# Surrogate-model predictions (not simulated directly)

compound; functional; remark; n-SBH [eV]
HfW2(110) (Fd-3m) contact on ZnSb2O6(101) (P42/mnm); ML-r²SCAN+rVV10 with HSE06 band edges; this method failed a lab check; -0.47
IrO2(100) (P42/mnm) contact on In5Cl9(10-11) (R-3c); ML-r²SCAN+rVV10 with HSE06 band edges; this method failed a lab check; 1.72
CuAl2(211) (I4/mcm) contact on Te(10-10) (P3121); ML-r²SCAN+rVV10 with HSE06 band edges; this method failed a lab check; 0.27
Au(110) (Fm-3m) contact on NaRhO2(10-14) (R-3m), fit 3; ML-r²SCAN+rVV10 with HSE06 band edges; this method failed a lab check; 2.06
HfSiS(001) (P4/nmm) contact on CaCd2Sb2(0001) (P-3m1); ML-r²SCAN+rVV10 with HSE06 band edges; this method failed a lab check; 0.97
PtTe(0001) (R-3m) contact on RbLaS2(10-14) (R-3m); ML-r²SCAN+rVV10 with HSE06 band edges; this method failed a lab check; 2.43
AuSn4(001) (Ccce) contact on KErS2(0001) (R-3m); ML-r²SCAN+rVV10 with HSE06 band edges; "this method failed a lab check; 4f levels left out"; 2.96
Ru(0001) (P63/mmc) contact on KErTe2(10-14) (R-3m); ML-r²SCAN+rVV10 with HSE06 band edges; "this method failed a lab check; 4f levels left out"; 0.47
Fm-3m Pt(111) on Fm-3m CaTe(100); ML-r²SCAN+rVV10 with HSE06 band edges; this method failed a lab check; 0.94
NiAl(110) (Pm-3m) contact on Bi2S3(100) (Pnma); ML-r²SCAN+rVV10 with HSE06 band edges; this method failed a lab check; -0.11
PdCoO2(01-12) (R-3m) contact on LiF(100) (Fm-3m); ML-r²SCAN+rVV10 with HSE06 band edges; this method failed a lab check; 5.58
Fm-3m Th(111) on P63/mmc Li3P(0001); ML-r²SCAN+rVV10 with HSE06 band edges; this method failed a lab check; -0.21
Co2B(110) (I4/mcm) contact on LaYO3(001) (Pnma); ML-r²SCAN+rVV10 with HSE06 band edges; this method failed a lab check; 3.12
Ag(111) (Fm-3m) contact on LaBO3(100) (Pnma), fit 2; ML-r²SCAN+rVV10 with HSE06 band edges; this method failed a lab check; 3.07
V8N(100) (P42/mnm) contact on Zn2SnO4(010) (Imma) [spinel (110)]; ML-r²SCAN+rVV10 with HSE06 band edges; this method failed a lab check; -0.09
Ti(10-10) (P63/mmc) contact on Ge2Sb2Te5(0001) (P-3m1); ML-r²SCAN+rVV10 with HSE06 band edges; this method failed a lab check; 0.12
Ti3SiC2(0001) (P63/mmc) contact on K3P(10-10) (P63/mmc); ML-r²SCAN+rVV10 with HSE06 band edges; this method failed a lab check; 0.13
TmAu(110) (Pm-3m) contact on ZnSiAs2(100) (I-42d); ML-r²SCAN+rVV10 with HSE06 band edges; "this method failed a lab check; 4f levels left out"; 1.01
P4/mmm NbRu(101) on P-421m BaTe3(100); ML-r²SCAN+rVV10 with HSE06 band edges; this method failed a lab check; 1.00
Ti(10-10) (P63/mmc) contact on SiO2(001) (I-42d); ML-r²SCAN+rVV10 with HSE06 band edges; this method failed a lab check; 2.50
Ta2Se(001) (P4/nmm) contact on SrMg2Bi2(10-11) (P-3m1); ML-r²SCAN+rVV10 with HSE06 band edges; this method failed a lab check; 0.95
Mo5Si3(100) (I4/mcm) contact on As2O5(110) (P212121); ML-r²SCAN+rVV10 with HSE06 band edges; this method failed a lab check; 0.28
La(111) (Fm-3m) contact on GaN(0001)A (P63mc); ML-r²SCAN+rVV10 with HSE06 band edges; this method failed a lab check; 1.35
Co(111) (Fm-3m) contact on ZrSiO4(110) (I41/amd); ML-r²SCAN+rVV10 with HSE06 band edges; this method failed a lab check; 1.94
I4/mmm WSi2(001) on Fm-3m CaF2(110); ML-r²SCAN+rVV10 with HSE06 band edges; this method failed a lab check; 3.13
I4/m Nb5Te4(100) on P42/mnm GeO2(100), fit 2; ML-r²SCAN+rVV10 with HSE06 band edges; this method failed a lab check; -0.13
Y3Ge5(010) (Fdd2) contact on TiS2(0001) (P-3m1); ML-r²SCAN+rVV10 with HSE06 band edges; this method failed a lab check; 0.23
VH2(111) (Fm-3m) contact on Ge2Sb2Te5(0001) (P-3m1); ML-r²SCAN+rVV10 with HSE06 band edges; this method failed a lab check; -0.04
V(100) (Im-3m) contact on TbN(100) (Fm-3m); ML-r²SCAN+rVV10 with HSE06 band edges; "this method failed a lab check; 4f levels left out"; -0.30
BaMoO3(110) (Pm-3m) contact on CuBS2(101) (I-42d); ML-r²SCAN+rVV10 with HSE06 band edges; this method failed a lab check; 1.47
SmRh(100) (Pm-3m) contact on BeTe(110) (F-43m); ML-r²SCAN+rVV10 with HSE06 band edges; "this method failed a lab check; 4f levels left out"; 1.32
Cmcm BaPd(010) on Pca21 ZrO2(100); ML-r²SCAN+rVV10 with HSE06 band edges; this method failed a lab check; 0.76